Predictions of a model fitted to DFT for possibly hypothetical materials (not first-principles results).

B23Si9.7Zr4.5O62.8 glass
functional: ML-r2SCAN meta-GGA
remark: a learned potential made the glass
static dielectric constant: 4.80

Ge(001)/Pd3P interface
functional: ML-r2SCAN meta-GGA
interface energy: 0.39 J/m²

BaNd2ZnS5 (I4/mcm), 300 K
functional: ML-r2SCAN meta-GGA
isotopically pure lattice thermal conductivity: 1.40 W/(m K)

Ba5Ti4Mn2FeO17 (P4/mmm), 300 K
functional: ML-r2SCAN+U
isotopically pure lattice thermal conductivity: 4.2 W/(m K)

amorphous Ta68Fe21Nb11 oxide
functional: ML-r2SCAN meta-GGA
remark: a learned potential made the glass
static dielectric constant: 18.9

Hf3TaNb6Sb7 (I-4m2)
functional: ML-r2SCAN meta-GGA
formation energy: -0.42 eV/atom

RbAs4O6(N3) (P6/mmm), (30-31) surface plane, from the bulk band edges
functional: ML-HSE06 hybrid DFT
ionization potential: 5.82 eV

BiGaO2(CO3) (Pbcm), vacant bismuth site, in the growth environment that most promotes this defect
functional: ML-r2SCAN with HSE06 band edges
remark: further charges may be stable
formation energy with Fermi level in mid gap: 2.45 eV

tetragonal BaMoO4(001)/trigonal Ge2As2Te5(0001) stack
functional: ML-r2SCAN+rVV10 with HSE06 band edges
valence offset (film less substrate): -3.24 eV

CuScO2 (P63/mmc), Cl on O's site, in the growth that favours it most
functional: ML-r2SCAN with HSE06 band edges
remark: further charges may be stable
formation energy with Fermi level in mid gap: 2.86 eV

VErSn8 (Pm-3m), neutral vacant erbium site, Er-rich regime
functional: ML-r2SCAN meta-GGA
formation energy: 2.22 eV

PdAu5 (Cmmm)
functional: ML-r2SCAN meta-GGA
plasma frequency: 7.20 eV

silver zinc phosphate (AgZnPO4) (P2_1/c), oxygen-site carbon
functional: ML-r2SCAN with HSE06 band edges
remark: further charges may be stable
transition level above valence band (0/-1): 2.45 eV

MnV4Ag2B6Mo2 (P4/mbm)
functional: ML-r2SCAN meta-GGA
plasma frequency: 2.62 eV

crystalline Ag3WN4/HfO2
functional: ML-r2SCAN meta-GGA
remark: a learned potential made the glass; this method failed a lab check
effective work function: 4.28 eV

FrReO2F4 (P-42_1m)
functional: ML-r2SCAN+rVV10
estimated band gap: 3.79 eV

amorphous Sb39P18Te43
functional: ML-r2SCAN+rVV10
remark: a learned potential made the glass
Young's modulus: 23.8 GPa

BaCu3Sn2 (C2/m)
functional: ML-r2SCAN meta-GGA
formation energy: -0.26 eV/atom

SnGe7Te8 (R3m), germanium-site nitrogen
functional: ML-HSE06 hybrid DFT
remark: further charges may be stable
transition level above valence band (+1/0): 0.01 eV

LaYCrMo3N8 (P1), neutral vacant nitrogen site, N-rich regime
functional: ML-r2SCAN meta-GGA
formation energy: 1.36 eV

tetragonal CuAlSe2(101)/tetragonal LaCuOSe(100) stack
functional: ML-r2SCAN+rVV10 with HSE06 band edges
valence offset (film less substrate): -0.63 eV

orthorhombic PtSi(101)/hexagonal MoTe2(0001)
functional: ML-r2SCAN+rVV10 with HSE06 band edges
remark: this method failed a lab check
electron barrier: 0.45 eV

crystalline Zr3WC4/HfO2
functional: ML-r2SCAN meta-GGA
remark: a learned potential made the glass
unrelaxed work of separation: 1.79 J/m²

HfTaB3 (Cmcm)
functional: ML-r2SCAN+rVV10
bulk modulus: 279 GPa

Ca8RhAg2 (C2/m), (20-1) surface
functional: ML-r2SCAN meta-GGA
adsorption energy of S by r2SCAN: -3.31 eV

Sb2PS2 (20-1) surface (C2/m)
functional: ML-r2SCAN meta-GGA
adsorption energy of O by r2SCAN: 1.16 eV

interface of In0.25Ga0.75As0.0625Sb0.9375 with InxGa1−xSb (x = 0.3125) (substrate: GaSb(110))
functional: ML-HSE06 + spin-orbit coupling
remark: this method failed a lab check
electron barrier from the first layer into the second: 0.08 eV

SrB4S7 (P1), 300 K
functional: ML-r2SCAN meta-GGA
isotopically pure lattice thermal conductivity: 4.0 W/(m K)

auric sulfide (Au2S3) (Fdd2), hydrogen interstitial
functional: ML-HSE06 hybrid DFT
remark: further charges may be stable
transition level above valence band (+1/0): 1.07 eV

trigonal SiO2(10-10) with a C15 LuIr2(111) overlayer
functional: ML-r2SCAN+rVV10
remark: this method failed a lab check
work of separation: 3.64 J/m²

La9In5S21 (Pa-3), interstitial lanthanum (La_{i}) diffusion, ion charge: 2, path: the easiest
functional: ML-r2SCAN+rVV10 on a learned potential's paths
migration barrier: 1.74 eV

Gd3W2P3N12 (Ia-3d)
functional: ML-r2SCAN meta-GGA
remark: without LO-TO splitting
highest zone-center phonon: 1006 cm-1